Estimated by a model fitted to DFT

crystal	case	functional	binding energy (positive if they attract) (Fermi level at mid-gap) [eV]
monoclinic Ga2O3	substitutional As impurity at the Ga site adjacent to a Ga self-interstitial	ML-HSE06 hybrid DFT	-0.69